Crystal & Symmetry & Case & Theory & γ_surf [J/m²] \\
\hline
orthorhombic ZrO3 (130) & Cmcm, No. 63 & - & ML-r2SCAN+rVV10 & 0.87 \\
La3Cu4In4 & Immm & (121) surface & ML-DFT (r2SCAN) & 0.92 \\